Estimates for ideal, clean interfaces

estimated r²SCAN+rVV10 run on cubic GaAs(100) grown on orthorhombic Bi₂MoO₆(100) finished: work of separation W_sep = 0.9 J m-2
estimated r²SCAN+rVV10 run on orthorhombic BeAl₂O₄(100) grown on orthorhombic BaCO₃(100) finished: work of separation W_sep = 1.24 J m-2
estimated r²SCAN+rVV10 run on cubic Na(100) grown on monoclinic CuAl(001) finished: work of separation W_sep = 1.39 J m-2
estimated r²SCAN+rVV10 run on cubic Fe₃Si(110) grown on cubic Rh(100) finished: work of separation W_sep = 5.16 J m-2
estimated r²SCAN+rVV10 run on cubic LaS(100) grown on cubic LiI(110) (remark: this method failed a lab check: work of separation) finished: work of separation W_sep = 0.43 J m-2
estimated r²SCAN+rVV10 run on hexagonal Co(0001) grown on cubic ScNiBi(110) (remark: this method failed a lab check: work of separation) finished: work of separation W_sep = 2.81 J m-2
estimated r²SCAN+rVV10 run on cubic Pd(100) grown on cubic ScAl₃(110) finished: work of separation W_sep = 4.78 J m-2
estimated r²SCAN+rVV10 run on F-43m ScNiSb(110) on F-43m ZnTe(110) finished: work of separation W_sep = 1.7 J m-2
estimated r²SCAN+rVV10 run on hexagonal Cd(101̄1) grown on cubic SnTe(110) (remark: this method failed a lab check: work of separation) finished: work of separation W_sep = 0.72 J m-2
estimated r²SCAN+rVV10 run on Pm-3m TbMg(111) on P63/mmc Ti3AlC2(0001) finished: work of separation W_sep = 3.02 J m-2
estimated r²SCAN+rVV10 run on CoAl(110) in contact with SrO(110) (remark: this method failed a lab check: a work of adhesion's change between two substrates) finished: work of separation W_sep = 1.34 J m-2
estimated r²SCAN+rVV10 run on orthorhombic Ga(001) grown on tetragonal ZrAl₃(101) finished: work of separation W_sep = 2.44 J m-2
estimated r²SCAN+rVV10 run on P6/mmm BaAg5(0001) on Fm-3m Co2MnSi(111) finished: work of separation W_sep = 2.52 J m-2
estimated r²SCAN+rVV10 run on I-43d Y2C3(100) on P63/mmc Be(0001) finished: work of separation W_sep = 2.11 J m-2
estimated r²SCAN+rVV10 run on cubic ZrN(100) grown on trigonal MgCl₂(0001) (remark: this method failed a lab check: work of separation) finished: work of separation W_sep = 0.57 J m-2
estimated r²SCAN+rVV10 run on trigonal CaI₂(0001) grown on orthorhombic InSbS₃(001) finished: work of separation W_sep = 0.16 J m-2